Output of a DFT surrogate for known or invented materials:

## Fr2Rb3KTa2O8 (R3, #146)
ML-PBE0 results
electronic permittivity: 2.5

## Mg2CdSe3 (Cc, #9)
ML-r2SCAN and r2SCAN+rVV10 results
electronic permittivity: 4.8

## HgZnTe2 (Pna2_1, #33)
ML-r2SCAN results
electronic permittivity: 10

## Sr2Al3GaTe8 (Pc, #7)
ML-r2SCAN and r2SCAN+rVV10 results
electronic permittivity: 6.8

## CuSbS2O5F7 (P-1, #2)
ML-HSE06 results
electronic permittivity: 2.2

## Ba3CaSiO6 (R-3c, #167)
ML-HSE06 results
electronic permittivity: 3.6

## In2Po2O7 (Fd-3m, #227)
ML-r2SCANh results
electronic permittivity: 5.8

## ZnCoSe2 (P-4m2, #115)
ML-r2SCAN0 results
electronic permittivity: 6.4

## CaHfSn2O7 (C2, #5)
ML-HSE06 results
electronic permittivity: 3.5

## Ca6HfO8 (Fm-3m, #225)
ML-r2SCAN results
electronic permittivity: 3.4

## MoB3As5 (P6_3mc, #186)
ML-HSE06 results
electronic permittivity: 13

## La6Te5O24 (P-6c2, #188)
ML-r2SCAN results
electronic permittivity: 3.8